Values estimated by a neural network (not calculations).

| Compound | Symmetry | System | Theory | Remark | Result |
|---|---|---|---|---|---|
| Ag4Co15Ti6Y2 | R-3m | - | ML-r2SCAN | - | predicted band gap 0.00 eV |
| praseodymium oxybromide (001) [P4/nmm] with a dysprosium (10-11) [P63/mmc] overlayer | - | - | ML-r2SCAN+rVV10 with HSE06 band edges | this method failed a lab check; 4f levels left out | electron barrier 0.83 eV |
| interface of ZnxCd1−xSe (x = 0.0625) with InAs1−xPx (x = 0.5625) grown on GaP0.625Sb0.375(110) | - | - | ML-HSE06 + SOC | this method failed a lab check | electron barrier from the first layer into the second 0.20 eV |
| MoSe4W | Cmm2 | selenium interstitial, at the chemical potential limit most favorable to the defect | ML-r2SCAN+rVV10 with HSE06 band edges | further charges may be stable | formation energy with Fermi level in mid gap 3.26 eV |